Compound  Symmetry  Functional  Hole mass [mₑ]
orthorhombic Y2GeTaN5  Cmc2_1, no. 36  ML-r²SCAN  0.94